# Values estimated by a neural network for known or invented materials (not calculations)

When Ge and Ni on each other's sites in NiGeO2 (space group P21/c, monoclinic) (charge: 0) is calculated with ML-r2SCAN+U, the antisite pair formation energy (nearby sites) is 2.46 eV.

We ran ML-r²SCAN on FrCsBe2Ga2F12 (space group P-31c) (remark: without LO-TO splitting) and found that its maximum zone-center phonon frequency (no LO-TO splitting) is 855 cm⁻¹.

We ran ML-r²SCAN on the H-terminated diamond (111)–ScPd interface and found that its interfacial energy γ is 0.22 J/m2.

When the (201) face of Zr3VRe5 (space group Cmcm, orthorhombic) is calculated with ML-r²SCAN, the E_surf is 3.05 J/m2.

We ran ML-r2SCAN+rVV10 on Y4C5 (010) [Pbam]/BN (110) [F-43m] (remark: this method failed a lab check) and found that its work of separation W_sep is 1.65 J/m2.

When a dilute Si solute in manganese (Mn) (space group P63/mmc, hexagonal) is calculated with ML-r²SCAN, the enthalpy of solution from the pure element is -0.80 eV.

We ran ML-r²SCAN on InCo4Pt6W (space group P4/mmm, tetragonal) and found that its Drude plasma energy ħΩ_p is 3.83 eV.

We ran ML-r2SCAN+rVV10 with HSE06 band edges on Os(0001) on YAlO3(100) (orthorhombic perovskite structure) and found that its n-type Schottky barrier height is 3.53 eV.

We ran ML-HSE06 on Ta vacancy in SrTaSbO6 (space group P-31c) (remark: further charges may be stable) and found that its trap level Et − Ev (−/0) is 2.48 eV.

When HfN (100)/1L-MoS2 is calculated with ML-r2SCAN+rVV10 with HSE06 band edges (remark: this method failed a lab check), the n-type Schottky barrier height is 0.32 eV.

When BaPd3 (space group R-3m, rhombohedral) is calculated with ML-r²SCAN, the bulk modulus is 89 GPa.

When amorphous Hf0.9Ti0.1O2 on GaAs is calculated with ML-r2SCAN with hybrid band edges, after melting in r2SCAN (remark: this method failed a lab check), the conduction band offset (insulator relative to the semiconductor) is 1.71 eV.